compound & functional & remark & band offset CBM(second layer) − CBM(first layer) [eV] \\
\hline
junction between In$_{x}$Ga$_{1-x}$As (x = 0.4375) and GaAs$_{1-x}$P$_{x}$ (x = 0.4375), pseudomorphic on InP(110) & ML-HSE06+SOC & this method failed a lab check & 0.2 \\